Machine-learning estimates for materials that may not exist (not simulated directly)

Within ML-r²SCAN, a Cs4Ru(NO2)6(001) slab (Pnma, orthorhombic) is found to have an estimated surface band gap of 2.7 eV.
Bi2C2O7 (C2/m, monoclinic) was studied in ML-r²SCAN, where its real part of the refractive index equals 2.0.
BaIn2GeSe3S (P-1, triclinic) was studied in ML-r²SCAN+SOC, where its spin splitting of the conduction band equals 0 meV.
Rb(O2)F2 (P-1, triclinic) was studied in ML-r²SCAN shifted to the HSE06 gap+SOC, where its refractive index for 589 nm light polarised parallel to the c-axis equals 1.8.
Within ML-r²SCAN+U and HSE06, CuFeO(NbO4) (Pnma, orthorhombic) is found to have a band center of the strongest IR absorption of 547 1/cm.
Within ML-r²SCAN+rVV10 shifted to the HSE06 gap, Ca2Bi2O2Te3 (C2/m, monoclinic) is found to have a refractive index for 589 nm light polarised parallel to the c-axis of 4.0.
Within ML-r²SCAN, Pd4Cu3B2 (R-3m, rhombohedral) is found to have a g(EF) of 0.26 per eV per atom.
Within ML-r²SCAN+rVV10 shifted to the HSE06 gap, CsPaBr6 (R-3, rhombohedral) is found to have an estimated blueshift of the absorption onset from the bandgap of 0.16 eV.
Pa(HAsO3)2 (P-3m1, trigonal) was studied in ML-r²SCAN+rVV10, where its electron mass m* in the basal (ab) plane equals 7 m_0.
Within ML-r²SCAN, Rb2LiYH6 (R-3m, rhombohedral) is found to have a bulk/shear modulus ratio of 1.3.
Within ML-r²SCAN+rVV10, SrSn4BiAu4 (P6_3mc, hexagonal) is found to have an interband ε2 at 1 eV of 51.
Within ML-r²SCAN+U, Zn2Pd3O5 (P4_2/m, tetragonal) is found to have an E of 97 GPa.